Values estimated by a neural network for possibly hypothetical materials (not calculations)

## (310)-oriented Cu2Hf2Sb surface [P4/mbm]
ML-RPBE results
E_ads(H) from RPBE: -0.86 eV

## TaZrMg [Cmme], magnesium–tantalum anti-site defect pair, charge: 0
ML-r²SCAN results
energy cost of swapping two nearby atoms: 0.71 eV

## (100)-oriented ordered PbZr0.875Ti0.125O3 surface [P21]
ML-r²SCAN results
IP: 5.44 eV

## Fe3LiRb4O8 [Pnma]
ML-r2SCAN+rVV10 results
static k value: 9.6

## PdTe2–MoTe2 monolayer interface
ML-r2SCAN+rVV10 with HSE06 band edges results
remark: this method failed a lab check
n-type Schottky barrier: 0.84 eV

## SiO2 [C2/c], interstitial Ga
an ML model of the study of a defect (r2SCAN, against HSE06's band edges, with one trapped carrier's self-interaction removed) results
remark: further charges may be stable
defect formation energy at mid-gap under the most favorable growth conditions: 3.80 eV

## RhYbH7 [P21/m]
ML-HSE results
estimated band gap: 1.09 eV

## P63/m Si3N4(10-10) on Pnma YF3(010)
ML-r2SCAN+rVV10 results
remark: this method failed a lab check
work of interfacial separation: 1.34 J m⁻²

## tetragonal MoO2(100) on top of ZnAs(010)
ML-r2SCAN+rVV10 with HSE06 band edges results
remark: this method failed a lab check
n-type Schottky barrier: 0.90 eV

## Al2LaSe [Cmcm]
ML-PBEsol, from the Fermi surface results
average plasma frequency: 3.44 eV

## RuAl(110) on PbO(001) (litharge structure)
ML-r2SCAN+rVV10 with HSE06 band edges results
n-type Schottky barrier: 0.66 eV

## Cu2AsO4F [C2/c], neutral Cu vacancy defect, μ_Cu at the Cu-rich limit
ML-r²SCAN results
E_form: 3.56 eV

## ordered MgTe0.5Se0.5 [R3m]
ML-r2SCAN and r2SCAN+rVV10 results
ε_inf: 4.67

## AlZnAsS [Pca21], S-on-As antisite defect
ML-r2SCAN with HSE06 band edges results
remark: further charges may be stable
(0/1-) defect level above the top of the valence band: 2.58 eV

## interface of Ga0.8125In0.1875As with In0.875Al0.125As0.25P0.75, pseudomorphic on GaAs(001)
ML-HSE06 + spin-orbit coupling results
remark: this method failed a lab check
ΔEv (first layer relative to the second layer): 0.29 eV

## YP3O9 [C2221]
ML-r²SCAN results
remark: without LO-TO splitting
ω_max(Γ): 1315 1/cm